Surrogate-model predictions

With surrogate r2SCAN+rVV10, we obtain for Pmmn Cu3Al(021) on I4/m Ga2Te5(101) (remark: this method failed a lab check: work of separation) a work of interfacial separation of 1.11 J m-2.

Calculations on the orthorhombic YGe(010)/pyrite-type PdAs₂(110) interface with surrogate r2SCAN+rVV10 yield a work of interfacial separation of 2.18 J m-2.

With surrogate r2SCAN+rVV10, we obtain for the monoclinic Ta₂Te₃(201̄)/β-TeO₃(011̄2) interface (remark: this method failed a lab check: work of separation) a work of interfacial separation of 0.76 J m-2.

Calculations on the bcc Cs(100)/hexagonal AuSn(101̄1) interface with surrogate r2SCAN+rVV10 yield a work of interfacial separation of 1.1 J m-2.

Calculations on the CsCl-type LiTl(100)/cubic K₂SnCl₆(100) interface with surrogate r2SCAN+rVV10 (remark: this method failed a lab check: work of separation) yield a work of interfacial separation of 1.31 J m-2.

Calculations on the cubic Ir(100)/cubic Nb₃Al₂C(100) interface with surrogate r2SCAN+rVV10 yield a work of interfacial separation of 5.47 J m-2.

Calculations on P42/mnm MoO2(001) on Pm-3m BaZrO3(100) with surrogate r2SCAN+rVV10 (remark: this method failed a lab check: work of separation) yield a work of interfacial separation of 1.69 J m-2.

With surrogate r2SCAN+rVV10, we obtain for R-3m RbHoS2(10-14) on P63/mmc AgAlO2(10-10) a work of interfacial separation of 0.71 J m-2.